Calculated results with some random noise added

When Cl on C's site next to a vacancy of C in 4H-SiC is calculated with approximate HSE06 (remark: Cl_C–v_C(-1) has rearranged away from the named sites), the pair binding energy for a Fermi level at the conduction band's bottom is 2.01 eV.